Calculated results with some random noise added

## monoclinic HfO2, V_Hf–Ti_Hf
approximate HSE06 results
remark: the host may rearrange around Ti_Hf–v_Hf(-2); Ti_Hf–v_Hf can rearrange into a lower defect; the host may rearrange around v_Hf(-2)
complex binding energy (energy released on pairing) for Ti_Hf (q = 0) + V_Hf (q = -2) -> (Ti_Hf-V_Hf) (q = -2): 0.1 eV